Output of a DFT surrogate for known or invented materials:

We ran ML-r2SCAN+rVV10 on Mg3BeO4 (I-42m) (temperature: 300) and found that its r2SCAN-BTE orientationally averaged lattice thermal conductivity at 300 K in the isotopically pure limit is 41 W/m·K.